At the ML-HSE06 hybrid DFT level, Cd vacancy in CdBe3Te4 in P-43m (remark: further charges may be stable) shows an E(0/−1) - E_VBM of 0.43 eV.

According to ML-HSE06 hybrid DFT, a carbon-on-oxygen substitution (C_O) in 9R-barium metasilicate (remark: further charges may be stable) has an E(0/−1) - E_VBM of 2.73 eV.

At the ML-r²SCAN with HSE06 band edges level, a titanium-on-indium substitution (Ti_In) in InP (indium monophosphide) in P6_3mc, hexagonal (remark: further charges may be stable) shows an E(0/−1) - E_VBM of 1.53 eV.

According to ML-HSE06 hybrid DFT, an antimony-on-sulfur substitution (Sb_S) in PbS (lead monosulfide) in Fm-3m, cubic (remark: further charges may be stable) has an E(0/−1) - E_VBM of 0.06 eV.

According to ML-DD-RSH-CAM, an antimony-on-selenium substitution (Sb_Se) in Y2TeSe2 in Pnma, orthorhombic (remark: further charges may be stable) has an E(0/−1) - E_VBM of 0.48 eV.

At the ML-r²SCAN with HSE06 band edges level, a magnesium-on-chromium substitution (Mg_Cr) in Be3CrN4 in P-43m, cubic (remark: further charges may be stable) shows an E(0/−1) - E_VBM of 0.85 eV.

At the ML-DD-RSH-CAM level, a nitrogen-on-selenium substitution (N_Se) in Cu2ZnGeSe2S2 in Pmn2_1, orthorhombic (remark: further charges may be stable) shows an E(0/−1) - E_VBM of 0.85 eV.

According to ML-r²SCAN with HSE06 band edges, an antimony-on-selenium substitution (Sb_Se) in Ag2BeGeSe4 in I-4, tetragonal (remark: further charges may be stable) has an E(0/−1) - E_VBM of 1.06 eV.

At the ML-r²SCAN with HSE06 band edges level, a protactinium-site vacancy (V_Pa) in PaMgCSb in P4/nmm, tetragonal (remark: further charges may be stable) shows an E(0/−1) - E_VBM of 0.17 eV.

According to ML-r²SCAN with HSE06 band edges, a copper-site vacancy (V_Cu) in CuZnO2 in P-1, triclinic (remark: further charges may be stable) has an E(0/−1) - E_VBM of 0.87 eV.

According to ML-HSE06 hybrid DFT, a nickel-on-zinc substitution (Ni_Zn) in ZnAlAsSe in R3m, rhombohedral (remark: further charges may be stable) has an E(0/−1) - E_VBM of 1.41 eV.

At the ML-r²SCAN with HSE06 band edges level, a nitrogen-on-oxygen substitution (N_O) in Zn4OS3 in Pmn2_1, orthorhombic (remark: further charges may be stable) shows an E(0/−1) - E_VBM of 0.66 eV.

At the ML-r²SCAN with HSE06 band edges level, Y on Ca's site in Ca2Al2Hf2O9 in Pbcn (remark: further charges may be stable) shows an E(0/−1) - E_VBM of 6.20 eV.

At the ML-r²SCAN with HSE06 band edges level, a chromium-on-gallium substitution (Cr_Ga) in GaP (gallium monophosphide) in P6_3mc, hexagonal (remark: further charges may be stable) shows an E(0/−1) - E_VBM of 1.10 eV.

According to ML-DD-RSH-CAM, Mg on Y's site in YBiSe3 in P21/m (remark: further charges may be stable) has an E(0/−1) - E_VBM of 0.06 eV.

According to ML-r²SCAN with HSE06 band edges, a carbon-on-phosphorus substitution (C_P) in Al5P3Te3 in P6_3, hexagonal (remark: further charges may be stable) has an E(0/−1) - E_VBM of 0.10 eV.